{"compound": "Zr₄Rh", "space_group": "#87", "method": "ML-r2SCAN meta-GGA", "elastic constant (C11) [GPa]": 165}
{"compound": "BiZnGaAl", "space_group": "I-4m2", "method": "ML-r2SCAN meta-GGA", "elastic constant (C11) [GPa]": 84}
{"compound": "Y₁₀RhAs₃", "space_group": "#127", "method": "ML-r2SCAN meta-GGA", "elastic constant (C11) [GPa]": 108}
{"compound": "Ni9P2Ge", "space_group": "P4/mmm", "method": "ML-r2SCAN meta-GGA", "elastic constant (C11) [GPa]": 322}